{"formula": "AgBiS2 (silver bismuth sulfide)", "sg": "No. 166", "case": "(01-12) face, from the bulk band edges", "xc": "ML-DFT-HSE06", "E_vac − E_VBM [eV]": 5.28}